Estimates, from a fitted model

Thanks — so NaO5Se0.4Te0.6V has an ML-estimated α_L of 17 10⁻⁶/K, right?